Calculated results with some random noise added

| compound | symmetry | case | method | remark | result |
|---|---|---|---|---|---|
| monoclinic Ga2O3 | - | complex formed by a Cl-for-O substitution and interstitial H (Cl_O–H_i) | approximate DFT-HSE06 | - | (0/2+) defect level above the top of the valence band 3.64 eV |
| alpha-quartz GeO2 | - | complex formed by a N-for-O substitution and an Y-for-Ge substitution (N_O–Y_Ge) | approximate DFT-HSE06 | N_O–Y_Ge can rearrange into a lower defect | (−/0) defect level above the top of the valence band 3.06 eV |
| HfSiO4 | I41/amd | Si on Hf's site next to Y on Hf's site | approximate DFT-HSE06 | - | (3−/2−) defect level above the top of the valence band 6.02 eV |
| cubic InP | F-43m, No. 216 | complex formed by a N-for-P substitution and an In vacancy (N_P–V_In) | approximate DFT-HSE06 | the host may rearrange around N_P–v_In(+5); N_P–v_In(+3) can rearrange into a lower defect; the host may rearrange around N_P–v_In(+3); N_P–v_In can rearrange into a lower defect; at or just beyond a band edge in HSE06 | (3+/5+) defect level above the top of the valence band 0.11 eV |
| monoclinic HfO2 | - | complex formed by a Lu-for-Hf substitution and a N-for-O substitution (Lu_Hf–N_O) | approximate DFT-HSE06 | the host may rearrange around Lu_Hf–N_O(+3); the host may rearrange around Lu_Hf–N_O(+2) | (2+/3+) defect level above the top of the valence band 1.33 eV |
| molybdenite (MoS2) | P6_3/mmc, No. 194 | complex formed by a P-for-S substitution and a Ta-for-Mo substitution (P_S–Ta_Mo) | approximate DFT-HSE06 | - | (−/0) defect level above the top of the valence band 0.13 eV |
| monoclinic ZrO2 | P2_1/c, No. 14 | complex formed by a C-for-O substitution and a Sr-for-Zr substitution (C_O–Sr_Zr) | approximate DFT-HSE06 | - | (2−/−) defect level above the top of the valence band 3.56 eV |
| rutile SnO2 | P42/mnm | In on Sn's site next to Sb on Sn's site | approximate DFT-HSE06 | - | (0/+) defect level above the top of the valence band 0.29 eV |
| β-Si3N4 | - | complex formed by a P-for-Si substitution and a P-for-Si substitution (P_Si–P_Si) | approximate DFT-HSE06 | - | (0/2+) defect level above the top of the valence band 2.93 eV |
| B1 MgO | - | complex formed by a B-for-Mg substitution and an O vacancy (B_Mg–V_O) | approximate DFT-HSE06 | B_Mg–v_O can rearrange into a lower defect | (2+/3+) defect level above the top of the valence band 2.7 eV |
| cuprite Cu2O | - | complex formed by a Cl-for-O substitution and a Mg-for-Cu substitution (Cl_O–Mg_Cu) | approximate DFT-HSE06 | Cl_O–Mg_Cu(0) can rearrange into a lower defect; Cl_O–Mg_Cu can rearrange into a lower defect | (0/+) defect level above the top of the valence band 1.04 eV |
| zinc-blende Si0.5Ge0.5 | F-43m, No. 216 | complex formed by a C-for-Si substitution and a Ge vacancy (C_Si–V_Ge), an ordered alloy | approximate DFT-HSE06 | C_Si–v_Ge(0) can rearrange into a lower defect; C_Si–v_Ge(-1) can rearrange into a lower defect | (−/0) defect level above the top of the valence band 0.16 eV |
| alpha-Al2O3 | - | complex formed by a C-for-O substitution and a Mg-for-Al substitution (C_O–Mg_Al) | approximate DFT-HSE06 | - | (−/0) defect level above the top of the valence band 3.97 eV |
| alpha-quartz SiO2 | P3221 | As on Si's site next to interstitial O | approximate DFT-HSE06 | - | (0/+) defect level above the top of the valence band 2.17 eV |
| bixbyite In2O3 | Ia-3 | Mo on In's site next to Sn on In's site | approximate DFT-HSE06 | at or just beyond a band edge in HSE06 | (+/2+) defect level above the top of the valence band 2.76 eV |
| cubic BAs | - | complex formed by a Si-for-As substitution and a B vacancy (Si_As–V_B) | approximate DFT-HSE06 | - | (2−/−) defect level above the top of the valence band 1.26 eV |
| BN | F-43m, No. 216 | complex formed by a Be-for-B substitution and a N vacancy (Be_B–V_N) | approximate DFT-HSE06 | - | (0/+) defect level above the top of the valence band 1.45 eV |
| ZB GaAs | - | complex formed by a Si-for-Ga substitution and a Sn-for-Ga substitution (Si_Ga–Sn_Ga) | approximate DFT-HSE06 | at or just beyond a band edge in HSE06 | (+/2+) defect level above the top of the valence band 2.22 eV |
| rutile (TiO2) | - | complex formed by an Al-for-Ti substitution and a F-for-O substitution (Al_Ti–F_O) | approximate DFT-HSE06 | sensitive to the host's soft mode | (0/+) defect level above the top of the valence band 0.38 eV |
| hexagonal La2O3 | - | complex formed by a F-for-O substitution and an Y-for-La substitution (F_O–Y_La) | approximate DFT-HSE06 | - | (−/+) defect level above the top of the valence band 4.84 eV |
| wurtzite AlN | - | complex formed by an O-for-N substitution and an O-for-N substitution (O_N–O_N) | approximate DFT-HSE06 | - | (2−/0) defect level above the top of the valence band 5.36 eV |
| 4H-SiC | P63mc | Sc on Si's site next to Si on C's site | approximate DFT-HSE06 | Sc_Si–Si_C(+4) may not be converged | (3+/4+) defect level above the top of the valence band -0.02 eV |
| diamond-cubic Ge | Fd-3m, No. 227 | interstitial F (F_i) | approximate DFT-HSE06 | - | (−/+) defect level above the top of the valence band 0.23 eV |
| cubic diamond (C) | - | O-vacancy complex (O_C–V_C) | approximate DFT-HSE06 | - | (2−/−) defect level above the top of the valence band 4.47 eV |
| diamond cubic Si | - | complex formed by substitutional Sn and substitutional Zn (Sn_Si–Zn_Si) | approximate DFT-HSE06 | - | (−/0) defect level above the top of the valence band 0.7 eV |
| ordered Hf0.5Zr0.5O2 | Pc, No. 7 | complex formed by a C-for-O substitution and a Sc-for-Hf substitution (C_O–Sc_Hf), an ordered alloy | approximate DFT-HSE06 | the host may rearrange around C_O–Sc_Hf(+5); C_O–Sc_Hf(+5) may not be converged; the host may rearrange around C_O–Sc_Hf(+3) | (3+/5+) defect level above the top of the valence band 2.22 eV |